# Output of a DFT surrogate for possibly hypothetical materials (not simulated directly)

| formula | method | unrelaxed work of separation [J/m²] |
|---|---|---|
| TiN(100)/ML PtSe₂ contact | ML-r2SCAN+rVV10 | 1.0 |
| monolayer MoSSe (S side down) on RhTe2 | ML-r2SCAN+rVV10 | 0.3 |